Rough figures, taken from calculations and perturbed at random

## monoclinic hafnium oxide in No. 14, interstitial F neighboring a S dopant on an O site
approximate HSE06 results
remark: S_O–F_i can rearrange into a lower defect; the host may rearrange around F_i(0); F_i can rearrange into a lower defect
pair binding energy (neutral pair from neutral constituents, energy released on pairing): 1.66 eV